Estimates, from a fitted model

For each compound: ML-estimated volume per atom [Å³/atom]; ML-estimated bulk modulus B [GPa]; ML-estimated enthalpy of formation [eV per atom]; ML-estimated Debye temperature [kelvin]
Eu2P6Rh7 15.78 136 -1.00 305
Ba8Fe3P8 28.3 40.4 -1.05 233
Eu2Ti5Nb2H4O19 10.92 134 -2.87 496
chromium diarsenide (CrAs2) 16.08 121 -0.22 431
NiBiSbS4 21.6 39.2 -0.38 224
Sc2PtS4 20.1 81 -1.63 306
NiH7C3BO7 9.46 23.5 -1.06 394
Sr3SnI2 40.0 23.2 -1.44 176